Machine-learning estimates, not calculations

When a nearest-neighbor pair of Sr replacing an Y atom and Ge in place of one Y atom in cubic Y2O3 in Ia-3 is calculated with ML-HSE06 (remark: shallow levels aren't counted), the energy of the 0/-2 transition above the valence band top is 3.94 eV.

We ran ML-HSE06 on Ni on Si's site next to interstitial Cu in 4H-SiC (remark: shallow levels aren't counted) and found that its 0/-1 level, VBM-referenced is 1.58 eV.

We ran ML-HSE06 on a complex of a single Cu interstitial and Sb substituting for Si at nearest-neighbour separation in diamond cubic Si in Fd-3m and found that its binding energy (positive if they attract) (Sb_Si(+1) + Cu_i(0) + e⁻ → Sb_Si–Cu_i(0)) is 0.25 eV.

When the La_Hf-Mn_i pair in ferroelectric orthorhombic HfO2 is calculated with ML-HSE06, the neutral-state association energy is 3.41 eV.